A fitted model's guesses for real and hypothetical materials (not simulated directly).

Crystal	Space group	Case	Theory	Remark	Result
ruthenium	P6_3/mmc, no. 194	dilute V impurity	ML-r²SCAN	-	solution energy referenced to the solute's elemental chemical potential -0.66 eV
non-crystalline Ta15.9Si13.4Y4.3Sc2.5O38.3N25.6	-	-	ML-HSE	a learned potential made the glass	predicted band gap including tail states 3.45 eV
Mg2ZnSeS2	Cmc21	I on Se's site	ML-r2SCAN with HSE06 band edges	further charges may be stable	donor level (1+/0) above Ev 3.64 eV
non-crystalline Si17.4Al12.8Ta5.3O58.7N5.8	-	-	ML-r²SCAN	a learned potential made the glass	predicted band gap including tail states 3.27 eV
Nd6YGa	P4/mmm, no. 123	-	ML-r²SCAN	-	shear modulus μ 21.2 GPa
LuMoN	P2/m, no. 10	-	ML-r²SCAN	-	ΔHf -1.12 eV/atom
Be3CdHg6Te2S8	P-4m2, no. 115	-	ML-r2SCAN+rVV10	-	electron effective mass 0.122 m_e
Pb (100)/CdTe (100) Schottky contact	-	-	ML-r2SCAN+rVV10 with HSE06 band edges	this method failed a lab check	barrier height ΦBn 0.45 eV
Fe2Ru13	C2/m	-	ML-r²SCAN	-	shear modulus μ 171 GPa
(131)-oriented V2FeIn3 surface	Cmmm, no. 65	-	ML-r²SCAN	-	work function Φ 4.33 eV
Ga2SiS	I-42d, no. 122	-	ML-r²SCAN	-	isotopically pure average lattice thermal conductivity at room temperature (r2SCAN, BTE) 12.9 W/(m K)
MgHgS2	R3m	Hg and Mg on each other's sites, charge: 0	ML-r²SCAN	-	antisite pair formation energy (nearby sites) -0.10 eV
CaCuSe2	P4/mmm	-	ML-r²SCAN	-	ΔHf -1.10 eV/atom
(110)-oriented KFeAsO6 surface	C2/c, no. 15	from the bulk band edges	ML-r²SCAN	-	ionization potential 6.46 eV
Hf2SiP	I4mm	(001) surface	ML-r2SCAN+rVV10	-	work function Φ 4.50 eV
non-crystalline Si-Al-Y-O (cation ratio Si:Al:Y = 78:17:5)	-	-	ML-r²SCAN	a learned potential made the glass	predicted band gap including tail states 4.88 eV
non-crystalline zirconium tantalum hafnium oxide (Zr0.41Ta0.31Hf0.28O2.155)	-	-	ML-r2SCAN+rVV10	a learned potential made the glass	formation energy per atom -3.47 eV/atom
(211)-oriented Zn2GeTe4 surface	I-4, no. 82	-	ML-r2SCAN+rVV10	-	ionization potential 5.22 eV
amorphous Tb0.8Ta0.2O1.7 on GaN	-	-	ML-r2SCAN with hybrid band edges	a learned potential made the glass; this method failed a lab check; 4f levels left out	Ec(Tb0.8Ta0.2O1.7) - Ec(GaN) 1.57 eV
CuSn2GaSe4	I-4, no. 82	neutral gallium vacancy (V(Ga)), Ga-rich limit	ML-r2SCAN+rVV10	-	formation energy 1.81 eV
PtRu4Ga3	R-3m, no. 166	-	ML-r²SCAN	-	shear modulus μ 98 GPa
Sc6RuSb2	P-62m, no. 189	-	ML-r²SCAN	-	shear modulus μ 42.6 GPa
Zr5Ge3P	P6_3/mcm, no. 193	neutral germanium vacancy (V(Ge)), Ge-rich limit	ML-r²SCAN	-	formation energy 3.73 eV
Ba8PuU3Cr4O24	P-3m1, no. 164	-	ML-r2SCAN+U and HSE06	-	εs 20.2